Machine-learning estimates, not calculations

zinc-blende SiGe, C_i-F_i pair, an ordered alloy by surrogate HSE06 -> binding energy with pair and constituents neutral 1.39 eV